Machine-learning estimates, not calculations

Formula & Theory & Remark & Separation work [J/m2] \\
\hline
TiSi$_{2}$(010) (Fddd)/trigonal CaMg$_{2}$As$_{2}$(10$\bar{1}$1) & ML-estimated r2SCAN+rVV10 & this method failed a lab check: work of separation & 1.13 \\